# Neural-network predictions for known or invented materials (not simulated directly)

Cu2NiGeS4 (space group Pmn2_1, orthorhombic), Mg_Cu
functional: ML-DD-RSH-CAM
remark: further charges may be stable
(0/+) charge transition level above the VBM: 1.6 eV

LaBi3Se6 (space group P2_1/m, monoclinic), Pb_Bi
functional: ML-r2SCAN+rVV10 with HSE06 band edges
remark: further charges may be stable
(0/+) charge transition level above the VBM: 0.2 eV

SrMg(CO3)2 (space group R-3c, rhombohedral), Sr_i
functional: ML-DD-RSH-CAM
remark: further charges may be stable
(0/+) charge transition level above the VBM: 6.7 eV

Nd4Al12Si3Pd4O22 (space group R3m, rhombohedral), Si_i
functional: ML-DFT-HSE06
remark: further charges may be stable; 4f levels left out
(0/+) charge transition level above the VBM: 1.2 eV

SnSe2 (space group P2_1/c, monoclinic), P_Sn
functional: ML-r2SCAN+rVV10 with HSE06 band edges
remark: further charges may be stable
(0/+) charge transition level above the VBM: 1.4 eV

SnCdSe2 (space group P3m1, trigonal), Cd_i
functional: ML-r2SCAN+rVV10 with HSE06 band edges
remark: further charges may be stable
(0/+) charge transition level above the VBM: 1.0 eV

YScO2(O2) (space group P2/m, monoclinic), V_O
functional: ML-DFT-HSE06
remark: further charges may be stable
(0/+) charge transition level above the VBM: 1.3 eV

Cu2CdSnTeSe3 (space group Cm), S on Sn's site
functional: ML-DFT-HSE06
remark: further charges may be stable
(0/+) charge transition level above the VBM: 0.3 eV

Mg2AuInSe4 (space group I-42m, tetragonal), Au_Mg
functional: ML-DFT-HSE06
remark: further charges may be stable
(0/+) charge transition level above the VBM: 0.2 eV

Sn(SeO3)2 (space group P2_1/c, monoclinic), Cl_O
functional: ML-r2SCAN with HSE06 band edges
remark: further charges may be stable
(0/+) charge transition level above the VBM: 2.6 eV

LaBe3Zn3Si3P9 (space group P6_3/m, hexagonal), V_P
functional: ML-DD-RSH-CAM
remark: further charges may be stable
(0/+) charge transition level above the VBM: 0.8 eV

AlN (space group Fm-3m), Si on N's site
functional: ML-DFT-HSE06
remark: further charges may be stable
(0/+) charge transition level above the VBM: 2.0 eV

BiAl2Se4 (space group P4/nnc, tetragonal), S_Se
functional: ML-DFT-HSE06
remark: further charges may be stable
(0/+) charge transition level above the VBM: 0.2 eV

SrCd2P2 (space group P4_2mc, tetragonal), V_P
functional: ML-DD-RSH-CAM
remark: further charges may be stable
(0/+) charge transition level above the VBM: 1.2 eV

SrCaO2 (space group I4_1/amd, tetragonal), F_O
functional: ML-r2SCAN with HSE06 band edges
remark: further charges may be stable
(0/+) charge transition level above the VBM: 5.0 eV

LiSi2N3 (space group Cmc2_1, orthorhombic), vanadium at the Li position
functional: ML-r2SCAN with HSE06 band edges
remark: further charges may be stable
(0/+) charge transition level above the VBM: 4.0 eV

HfS2 (space group Fd-3m), I on S's site
functional: ML-DFT-HSE06
remark: further charges may be stable
(0/+) charge transition level above the VBM: 1.4 eV

LuTaMnCuO6 (space group P21/c), Zr on Lu's site
functional: ML-DD-RSH-CAM
remark: further charges may be stable
(0/+) charge transition level above the VBM: 3.2 eV

YVO4 (space group I4_1/a, tetragonal), Pd_V
functional: ML-DFT-HSE06
remark: further charges may be stable
(0/+) charge transition level above the VBM: 1.6 eV

Cu2HgSiS4 (space group Pmn21), Eu on Hg's site
functional: ML-DFT-HSE06
remark: further charges may be stable
(0/+) charge transition level above the VBM: 0.3 eV

MgSi3N5 (space group P212121), N on Si's site
functional: ML-DD-RSH-CAM
remark: further charges may be stable
(0/+) charge transition level above the VBM: 2.2 eV

Ga7Al8BAs8P8 (space group P1, triclinic), P_Al
functional: ML-DFT-HSE06
remark: further charges may be stable
(0/+) charge transition level above the VBM: 1.3 eV

LaNbO4 (space group C2/c, monoclinic), F_O
functional: ML-DFT-HSE06
remark: further charges may be stable
(0/+) charge transition level above the VBM: 4.2 eV

Cu2TiSe3 (space group C2/m), Br on Se's site
functional: ML-r2SCAN with HSE06 band edges
remark: further charges may be stable
(0/+) charge transition level above the VBM: 0.7 eV